| formula | space group | system | theory | remark | transition level above valence band (0/-1) [eV] |
|---|---|---|---|---|---|
| RuP4 | P21/c | Si on P's site | ML-r²SCAN with HSE06 band edges | further charges may be stable | 0.29 |